a-Al-Si-Sr-O-N (cation ratio Al:Si:Sr = 81:11:8, N/(N+O) = 0.22) | ML-r2SCAN+rVV10 (remark: a learned potential made the glass) | modulus of elasticity: 150 GPa
triclinic CaPd2As (P1, No. 1) | ML-HSE06 hybrid DFT | predicted energy gap: 0.00 eV